Calculated results with some random noise added

Crystal & Space group & System & Theory & Result \\
\hline
monoclinic HfO2 & - & C on O's site next to Mg on Hf's site & approximate HSE06 & energy gain upon C_O(-2) + Mg_Hf(-2) → C_O–Mg_Hf(-4) -1.45 eV \\
silicon & - & B_Si substitution paired with a Zn atom occupying a Si site & approximate HSE06 & binding energy (Fermi level at the conduction band's bottom) -0.7 eV \\
3C-SiC & - & complex of C on the Si site and a H atom at an interstitial site & approximate HSE06 & binding energy (positive if they attract) (C_Si(0) + H_i(+1) → C_Si–H_i(+1)) 1.72 eV \\
wurtzite GaN & P63mc & 1NN complex of the Ga monovacancy with F substituting for N & approximate HSE06 & defect-pair binding energy for F_N(+2) + v_Ga(-2) → F_N–v_Ga(0) 3.07 eV \\